Approximate values from a learned model for materials that may not exist (not simulated directly):

We ran ML-DFT-r2SCAN on the Cr3Nb–HfO2 interface, with 2 interfacial O atoms per nm² (remark: a learned potential made the glass) and found that its unrelaxed interfacial separation energy per unit area is 3.14 J/m2.
We ran ML-DFT-r2SCAN on the (010) facet of Ca2F4O3W [Cc] and found that its γ_surf is 0.58 J/m2.